At the ML-r2SCAN meta-GGA level, a (10-14) slab of Ca2SnZn3 (space group R-3m) shows a tensile surface stress averaged over directions of 0.9 N/m. At the ML-HSE06 hybrid DFT level, NiSO3 (space group Pnma) shows a refractive index of 1.9. According to ML-r2SCAN meta-GGA, Sc3Ni4Si4 (space group C2/m) has an interband ε2 (1 eV) of 26. At the ML-HSE06 hybrid DFT level, N on Se's site in Mg4Se3S (space group Pmn21) (remark: further charges may be stable) shows a transition level below conduction band (0/-1) of 3.0 eV. According to ML-r²SCAN+U, Ni2SrF7 (space group C2/c) has a distance to the next valence band of its spin of 0.01 eV. At the ML-r2SCAN meta-GGA level, Pd6Sn2S (space group P-62m) shows a bulk over shear modulus of 4.1. At the ML-r²SCAN+rVV10 level, C6H8N2S4 (space group P2_1/c) shows a Debye temperature of 286 K. At the ML-r2SCAN meta-GGA level, Ce2Al4Sb2IrRh (space group P2_1/c) shows a reflectance (650 nm) of 47 %. At the ML-r²SCAN+rVV10 level, monoclinic Hf2Te (100)/fcc Cu (111) shows a contact potential of -1.0 eV. At the ML-r2SCAN meta-GGA level, Mg2RhCu2 (space group R-3m) shows a rms Fermi velocity of 7.8 ×10⁵ m/s. At the ML-r2SCAN meta-GGA level, BaY4CrAuSe9 (space group C2) shows a Debye temperature of the mean phonon frequency of 251 K. According to ML-r²SCAN+rVV10, tetragonal Y2BiO2 (101)/cubic Si (110), lattice match 2 has an interface dipole of -2.4 eV. At the ML-r2SCAN meta-GGA level, LaY39GaAg9 (space group Pm) shows an interband ε2 (5 eV) of 4.2. According to ML-r2SCAN meta-GGA, Hf2Ni12P7 (space group P-6) has a permittivity at 633 nm (ε1) of 1. At the ML-r2SCAN meta-GGA level, BaSrY (space group P4/nmm) shows a bulk over shear modulus of 1.6. At the ML-r2SCAN meta-GGA level, Hf4BiAs2P (space group P4/mmm) shows a sunlight absorbed by an opaque piece of 47 %. At the ML-r²SCAN shifted to the HSE06 gap level, PbSnS2 (space group Pmn21) shows an onset of direct absorption at 1 per μm of 1.6 eV. At the ML-r²SCAN+rVV10 level, C11H11ClO6 (space group P-1) shows a density of 1.6 g/cm³. According to ML-r2SCAN meta-GGA, CuAgAu2 (space group P4/mmm) has a states at the Fermi level of 0.27 per eV per atom. According to ML-r²SCAN+rVV10, Ba2Ca2GaSbN (space group I4mm) has a resistivity times mean free path along worst axis of 188 ×10⁻¹⁶ Ω m². At the ML-r2SCAN meta-GGA level, Zr2ZnAl3 (space group P6_3/mmc) shows a reflectance (550 nm) of 54 %. According to ML-r2SCAN meta-GGA, Ba8LaZr6TaO24 (space group Pm-3m) has an estimated least direct gap slope with log volume of -1.7 eV. At the ML-r2SCAN meta-GGA level, LuNbO4 (space group P4/nbm) shows a cohesive energy of 7.0 eV/atom. According to ML-r²SCAN+rVV10, Nb3SIBr3Cl3 (space group P3m1) has a distance to the next conduction band of 0.7 eV.